{"formula": "LiAlSeO", "sg": "Cc, monoclinic", "xc": "ML-r2SCAN meta-GGA", "hole polaron stabilization energy [meV]": 132}
{"formula": "Ag2MgSiTe3S", "sg": "Cm, monoclinic", "xc": "ML-r2SCAN+rVV10 and r2SCAN", "hole polaron stabilization energy [meV]": 17}